Estimates, from a fitted model

Columns: ML-estimated band gap [eV]; ML-estimated formation energy [eV/atom]; ML-estimated thermal conductivity [W/(cm K)]
PB₁₅ (Imma, no. 74), 2.4 -0.19 0.407
Dy4Ti3O12, 3.7 -3.67 0.0217
In0.76Ga0.24As0.6P0.4, 1.0 -0.35 0.068
Sm2CrSe2O10, 3.0 -2.22 0.0225
ZnSc₂S₂.₇Se₁.₃ (Fd3̄m, no. 227), 1.8 -1.76 0.0281
Ga₀.₉₆Co₀.₀₄N, 3.0 -0.70 0.52
Ca₀.₈Mg₀.₂Se, 3.7 -2.12 0.0391
Ge₀.₂₅Pb₀.₇₅O₂ (P4₂/mnm, no. 136), 1.7 -1.15 0.093
CsTe₂F₆, 3.9 -2.17 0.0094
CaH₅CN₂F₃ (Pm3̄m, no. 221), 6.5 -1.40 0.0136
LiTiAg₃Te₄, 1.4 -0.48 0.0076
VBi₂NCl₁₄, 2.2 -0.76 0.0059
BaSrGeS₄, 3.4 -1.68 0.0103
SmSb₀.₄Te₁.₆, 0.45 -1.36 0.066
Cs₂Sn₃(SbO₅)₂, 3.3 -1.85 0.0162
Pr1.2Sr2.7Ir0.3Re0.7O7.35, 1.4 -2.87 0.0136
Rb2CsFeBr6, 1.7 -1.56 0.0070
Zn(ScF4)2, 8.6 -3.80 0.0357
In₀.₁₇Ga₀.₈₃Sb₀.₂₄As₀.₇₆, 0.80 -0.33 0.060
Ba₀.₀₆Na₂Sr₀.₉₄SnS₄, 3.1 -1.38 0.0130
In₁.₁Cu₁.₃₇Se₁.₆₃, 1.1 -0.40 0.0267
Ca4As2Se (I-42d), 1.7 -1.56 0.0166
CsPdO₂, 1.6 -1.05 0.0270
Si₀.₀₈Ge₃.₉₂P₄Ru, 1.5 -0.33 0.060